Surrogate-model predictions

compound & functional & remark & work of separation [J/m²] \\
\hline
P4/mmm MnIr(112) on P6/mmm VB2(10-11) & ML-predicted r²SCAN+rVV10 & - & 3.81 \\
cementite-type Cr$_{3}$C (001)/t-HfO$_{2}$ (101) stack & ML-predicted r²SCAN+rVV10 & this method failed a lab check: work of separation & 2.59 \\
NaCl-type indium monotelluride (100)/tetragonal BaAu$_{2}$O$_{4}$ (101) stack & ML-predicted r²SCAN+rVV10 & this method failed a lab check: work of separation & 0.89 \\
WC-type zirconium monotelluride (11-20)/cubic trivanadium silicide (110) stack & ML-predicted r²SCAN+rVV10 & - & 2.86 \\
tetragonal titanium trialuminide (112)/body-centered cubic tungsten (110) stack & ML-predicted r²SCAN+rVV10 & - & 4.91 \\
I4/m Zr5Te4(110) on P6/mmm NbAu2(10-10) & ML-predicted r²SCAN+rVV10 & - & 2.16 \\
P6/mmm NbAu2(10-11) on I4/mmm NbGa3(101) & ML-predicted r²SCAN+rVV10 & - & 3.02 \\
P6/mmm NdGa2(10-12) on I4/mcm Zr2Si(101) & ML-predicted r²SCAN+rVV10 & - & 2.67 \\
rhodium (001) on a Ca-terminated calcium titanate (010) (orthorhombic perovskite structure) substrate & ML-predicted r²SCAN+rVV10 & this method failed a lab check: a work of adhesion's change between two substrates & 1.31 \\
rhombohedral PdCoO$_{2}$ (01-12)/orthorhombic molybdenum trioxide (100) stack & ML-predicted r²SCAN+rVV10 & this method failed a lab check: work of separation & 0.72 \\
R-3m LiCoO2(0001) on R-3m Bi2Te2Se(0001) & ML-predicted r²SCAN+rVV10 & - & 0.5 \\
face-centered cubic palladium (100)/hexagonal PtSb (10-10) stack & ML-predicted r²SCAN+rVV10 & - & 2.81 \\
strontium (001) on a Ti-terminated Ti$_{2}$SC (0001) (211 MAX structure) substrate & ML-predicted r²SCAN+rVV10 & this method has passed no lab check, and failed one on pairs that react & 1.57 \\
cubic ScPt$_{3}$ (110)/cubic BaMoO$_{3}$ (100) stack & ML-predicted r²SCAN+rVV10 & - & 2.33 \\
α-V$_{3}$S (101)/tetragonal InGaAs$_{2}$ (100) [zincblende (110)] stack & ML-predicted r²SCAN+rVV10 & this method failed a lab check: work of separation & 2.25 \\
B2 NdZn (111)/low-BaSi$_{2}$O$_{5}$ (100) stack & ML-predicted r²SCAN+rVV10 & this method failed a lab check: work of separation & 1 \\